| compound | space group | system | functional | remark | result |
|---|---|---|---|---|---|
| MoLa6O12 | No. 199 | point defect Mo_i | ML-r2SCAN with HSE06 band edges | further charges may be stable | donor level (+/0) above E_v 3.35 eV |
| InGaFe4Co2 | F-43m | (110) surface | ML-RPBE | - | RPBE adsorption energy of O -0.42 eV |
| amorphous Ag23Sb10Si7S60 | - | - | ML-r2SCAN+rVV10 | a learned potential made the glass | mass density (ρ) 4.27 g/cm³ |
| RaB2F8 | No. 12 | - | ML-r²SCAN | - | low-frequency dielectric constant 5.93 |
| amorphous Fe72N18Ti7Zr3 | - | - | ML-r²SCAN | a learned potential made the glass; the modulus is about 15% above a fully relaxed glass's | Young's modulus (Y) 148 GPa |
| Fe2Ga5Cr3Ge2C2 | No. 12 | - | ML-r²SCAN | without LO-TO splitting | ω_max(Γ) 734 cm^-1 |
| CoGa/H-terminated diamond(001) metal-semiconductor junction | - | - | ML-r2SCAN with HSE06 band edges | this method failed a lab check | E_c − E_F at the interface 4.91 eV |
| Pb5S2I6 in bilayer form | - | - | ML-r2SCAN+rVV10 | this method failed a lab check | work of separation 0.220 J/m² |